Estimated by a model fitted to DFT

film of P6_3/mmc Ru(10-11) on P4_2/mnm ZnF2(101)
functional: ML-estimated r2SCAN+rVV10
remark: this method failed a lab check: work of separation
work of separation: 1.16 J/m²

Fm-3m BaS(100) on Fm-3m CsF(110)
functional: ML-estimated r2SCAN+rVV10
work of separation: 0.46 J/m²

film of Pm-3m BaMoO3(100) on F-43m GaSb(100)
functional: ML-estimated r2SCAN+rVV10
remark: this method failed a lab check: work of separation
work of separation: 0.95 J/m²

P6322 Ni3N(11-21) on Fm-3m CaF2(111)
functional: ML-estimated r2SCAN+rVV10
remark: this method failed a lab check: work of separation
work of separation: 0.54 J/m²

Na(110) in contact with NbB(111) (CrB type)
functional: ML-estimated r2SCAN+rVV10
remark: this method has passed no lab check, and failed one on pairs that react
work of separation: 1.32 J/m²

film of F-43m GaAs(110) on Imma Ca3GeO(121)
functional: ML-estimated r2SCAN+rVV10
work of separation: 1.13 J/m²

film of P6_3/m Nb3S4(10-10) on Imma Ca3GeO(121)
functional: ML-estimated r2SCAN+rVV10
remark: this method failed a lab check: work of separation
work of separation: 1.47 J/m²

film of Pm-3m Sr3SnO(100) on P6_3/mmc Ti(0001)
functional: ML-estimated r2SCAN+rVV10
work of separation: 2.02 J/m²

P4/mmm CoPt(100) on P63/mmc Tb(0001)
functional: ML-estimated r2SCAN+rVV10
work of separation: 5.1 J/m²

film of Fm-3m Ca(110) on Pm-3m MgAg(110)
functional: ML-estimated r2SCAN+rVV10
work of separation: 1.35 J/m²

Na(110) in contact with TaB(101) (CrB type)
functional: ML-estimated r2SCAN+rVV10
remark: this method has passed no lab check, and failed one on pairs that react
work of separation: 1.37 J/m²

P4/mmm BaNb7O9(001) on I4/mmm Ba2ZrO4(110)
functional: ML-estimated r2SCAN+rVV10
remark: this method failed a lab check: work of separation
work of separation: 1.01 J/m²

film of I4_1md TaAs(103) on R-3m SrCN2(11-20)
functional: ML-estimated r2SCAN+rVV10
remark: this method failed a lab check: work of separation
work of separation: 0.68 J/m²

film of I4/mmm Mn2Au(110) on Fm-3m GeTe(111)
functional: ML-estimated r2SCAN+rVV10
remark: this method failed a lab check: work of separation
work of separation: 1.25 J/m²

film of F-43m BN(110) on I4/mmm Ba2HfS4(110)
functional: ML-estimated r2SCAN+rVV10
work of separation: 0.51 J/m²

film of I4/mmm TaNi2(001) on Cmc2_1 BaZnF4(010)
functional: ML-estimated r2SCAN+rVV10
remark: this method failed a lab check: work of separation
work of separation: 0.54 J/m²

film of R-3m KYS2(10-14) on P-4m2 Ga2AsP(100) [zincblende (110)]
functional: ML-estimated r2SCAN+rVV10
work of separation: 0.67 J/m²

film of R-3m RbLuS2(10-14) on P3_121 Te(10-10)
functional: ML-estimated r2SCAN+rVV10
work of separation: 0.36 J/m²

film of Fm-3m Pd(111) on R-3m PdCoO2(0001)
functional: ML-estimated r2SCAN+rVV10
work of separation: 4.44 J/m²

film of Fm-3m Th(100) on Fddd RuGa2(010)
functional: ML-estimated r2SCAN+rVV10
remark: this method failed a lab check: work of separation
work of separation: 3.05 J/m²

Ca(111) in contact with MoB(110) (α-MoB type)
functional: ML-estimated r2SCAN+rVV10
remark: this method has passed no lab check, and failed one on pairs that react
work of separation: 2.46 J/m²

film of Fm-3m Ag(100) on Pm-3m ThRh3(111)
functional: ML-estimated r2SCAN+rVV10
work of separation: 2.56 J/m²

P-3m1 Ag2F(10-10) on F-43m GaAs(100)
functional: ML-estimated r2SCAN+rVV10
remark: this method failed a lab check: work of separation
work of separation: 1.8 J/m²

film of Cmcm YSi(001) on Pnma NiGe(101)
functional: ML-estimated r2SCAN+rVV10
work of separation: 2.46 J/m²